Estimates, from a fitted model

For each compound: ML-estimated incompressibility [GPa]; ML-estimated enthalpy of formation [eV/atom]; ML-estimated heat conductivity [W/(m K)]
Na$_2$Ce(NO$_4$)$_2$ | 35.3, -1.59, 1.8
Mn$_{2.925}$Ca$_{0.081}$Mg$_{0.069}$Ga$_{1.9}$Si$_3$O$_{11.9}$S$_{0.1}$ | 167, -2.67, 3.1
ZnBiO$_2$I | 43.8, -1.25, 1.1
Nb2S3 | 108, -1.26, 4.2
V$_2$C$_4$N$_8$O$_5$ | 19.3, -0.46, 3.3
Au$_{0.1425}$P$_{0.0075}$N$_{0.15}$Te$_{0.7}$ | 28.2, 0.16, 1.1
BaCe$_{0.8}$Y$_{0.2}$S$_{2.925}$ | 54, -2.34, 1.1
RbMnCl3O3 | 13.8, -1.33, 1.2
F$_2$ (P6$_3$/mmc) | 3.87, -0.22, 2.5
YV$_2$ (Fd-3m) | 90, 0.04, 10
DyIn₃Cl₁₂ (P3₁12) | 15.2, -1.63, 0.79
Ba$_3$MnNiO$_6$ | 112, -2.47, 1.3
Ta$_2$SbNO$_5$ | 134, -2.31, 2.3
LaTlSe$_2$ | 35.7, -1.58, 1.1
TiPdSb | 113, -0.64, 3.1
Ti$_6$NO | 162, -1.27, 6.7
GdAlPt2 | 135, -1.13, 19
B$_7$S$_{10}$ | 13.7, -0.48, 10
Sr$_2$Al$_4$Cl$_6$O$_{29}$ | 41.7, -1.11, 2.2
BaSnIr | 47.6, -0.56, 5.1
Al$_4$GeC$_4$ | 167, -0.15, 11
GdGe₃Fe | 95, -0.50, 10
Li$_{1.6}$Al$_{1.4}$ | 45.2, -0.23, 29
Y$_2$Ga | 60, -0.56, 5.2
Yb$_2$Re$_2$O$_7$ | 192, -2.59, 3.9
scandium dioxide | 197, -3.31, 11
RbEu(FeSb)$_4$ | 41.5, -0.34, 1.8
AgV(SiSe3)2 | 39.7, -0.59, 1.2
Bi$_6$SO$_{12}$ (R-3) | 60, -1.34, 1.0
Zn$_2$Mg$_{0.75}$Ca$_{2.25}$N | 54, -0.54, 23
BaMn(AsS$_4$)$_2$ | 27.3, -0.67, 1.2
TaC$_{0.95}$B$_{0.05}$ | 349, -0.73, 42